Machine-learning estimates, not calculations

[ML-predicted r2SCAN+rVV10] Ta2Si(112) grown on Zr(0001): work of separation per unit area = 4.31 J m⁻²